Machine-learning estimates, not calculations

## β-Ga2O3 (C2/m), K on Ga's site next to Sn on Ga's site
ML-estimated hybrid DFT (HSE06) results
binding energy (positive if they attract) (K_Ga(0) + Sn_Ga(+1) → K_Ga–Sn_Ga(+1)): 0.21 eV

## sapphire (Al2O3), cobalt-vacancy pair (Co(i)–V(O))
estimated hybrid DFT (HSE06) results
binding energy (positive if they attract) (v_O(+2) + Co_i(+2) → v_O–Co_i(+4)): -1.13 eV

## wurtzite ZnO, tantalum-carbon pair (Ta(Zn)–C(Zn))
ML-predicted hybrid DFT (HSE06) results
remark: shallow levels aren't counted
transition level above valence band (+3/+2): 1.74 eV

## β-Si3N4, lithium-boron pair (Li(Si)–B(Si))
ML-hybrid DFT (HSE06) results
binding energy (positive if they attract) (B_Si(-1) + Li_Si(-3) → B_Si–Li_Si(-4)): -1.6 eV

## HfZrO4 (Pc), Fe on Zr's site next to Ga on Zr's site, an ordered alloy
ML-estimated hybrid DFT (HSE06) results
binding energy (positive if they attract) (Fe_Zr(-3) + Ga_Zr(-1) → Fe_Zr–Ga_Zr(-4)): -0.2 eV

## ZB GaAs, yttrium-aluminum pair (Y(Ga)–Al(Ga))
ML-estimated hybrid DFT (HSE06) results
binding energy (positive if they attract) (Fermi level at mid-gap): 0.01 eV

## Si-I, selenium-antimony pair (Se(Si)–Sb(Si))
surrogate hybrid DFT (HSE06) results
remark: shallow levels aren't counted
transition level above valence band (+1/0): 1.02 eV

## α-Ge, fluorine-carbon pair (F(Ge)–C(Ge))
ML-hybrid DFT (HSE06) results
binding energy (positive if they attract) (C_Ge(0) + F_Ge(-1) → C_Ge–F_Ge(-1)): 0.9 eV

## bixbyite In2O3, calcium-arsenic pair (Ca(In)–As(O))
surrogate hybrid DFT (HSE06) results
binding energy (positive if they attract) (between neutral defects): 2.06 eV

## h-BN (P63/mmc), N on B's site next to Zn on B's site
surrogate hybrid DFT (HSE06) results
remark: shallow levels aren't counted
transition level above valence band (+1/0): 1.55 eV

## periclase (MgO), fluorine-calcium pair (F(O)–Ca(Mg))
ML-estimated hybrid DFT (HSE06) results
binding energy (positive if they attract) (between neutral defects): 0.09 eV

## InGaZnO4 (P2/m), W migration by the interstitial mechanism, ordered crystalline, charge +2
estimated DFT (r2SCAN) results
migration barrier: 1.18 eV

## cubic AlAs, selenium-nitrogen pair (Se(As)–N(As))
ML-estimated hybrid DFT (HSE06) results
binding energy (positive if they attract) (N_As(0) + Se_As(+1) + 2 e⁻ → N_As–Se_As(-1)): 0.11 eV

## monoclinic ZrO2 (P21/c), Mn on Zr's site next to interstitial Cr
ML-hybrid DFT (HSE06) results
remark: shallow levels aren't counted
transition level above valence band (-1/-2): 4.5 eV

## 4H-SiC (#186), silicon-vacancy-assisted migration of silicon-site lutetium, +1 charge state
estimated DFT (r2SCAN) results
migration barrier: 5.72 eV

## α-quartz SiO2 (#154), selenium-sulfur pair (Se(O)–S(O))
estimated hybrid DFT (HSE06) results
binding energy (positive if they attract) (S_O(0) + Se_O(+1) → S_O–Se_O(+1)): 0.73 eV